Surrogate-model predictions

[surrogate r²SCAN+rVV10] Ca(001)/wolframite-type MgWO4(−111) (remark: this method failed a lab check: a work of adhesion's change between two substrates): work of separation = 1.64 J/m2
[surrogate r²SCAN+rVV10] Ni2In3(01-11)/MoGe2(001) junction: work of separation = 2.59 J/m2
[surrogate r²SCAN+rVV10] I4/mmm Y2BiO2(101) on Im-3m Fe(111): work of separation = 1.79 J/m2
[surrogate r²SCAN+rVV10] Ta(110)/BaO-terminated cubic perovskite-type BaSnO3(001) (remark: this method failed a lab check: a work of adhesion's change between two substrates): work of separation = 1.34 J/m2
[surrogate r²SCAN+rVV10] Ag2F(10-10)/La4Ti3O12(01-12) junction (remark: this method failed a lab check: work of separation): work of separation = 1.37 J/m2
[surrogate r²SCAN+rVV10] TaNi2(110)/InF3(10-11) junction (remark: this method failed a lab check: work of separation): work of separation = 2.26 J/m2
[surrogate r²SCAN+rVV10] Ti9Se2(100)/Cr(110) junction: work of separation = 3.42 J/m2
[surrogate r²SCAN+rVV10] Cd(0001)/S-terminated 211 MAX-type Ti2SC(0001) (remark: this method has passed no lab check, and failed one on pairs that react): work of separation = 1.22 J/m2
[surrogate r²SCAN+rVV10] Sb(0001)/fluorite-type CeO2(110) (remark: this method failed a lab check: a work of adhesion's change between two substrates): work of separation = 0.4 J/m2
[surrogate r²SCAN+rVV10] P21/m TaS3(10-2) on I41md TaAs(001): work of separation = 2.56 J/m2
[surrogate r²SCAN+rVV10] LaRh2(111)/Co2Si(001) junction: work of separation = 3.13 J/m2
[surrogate r²SCAN+rVV10] Ti3InN(111)/BaZrO3(100) junction (remark: this method failed a lab check: work of separation): work of separation = 1.91 J/m2